A fitted model's guesses for materials that may not exist (not first-principles results).

## NiHf₂NaC₄ (space group No. 129)
ML-r²SCAN results
plasma frequency: 3.14 eV

## Sn₂AgYSe₄ (space group No. 10)
ML-r2SCAN+rVV10 results
electron effective mass: 0.31 m_e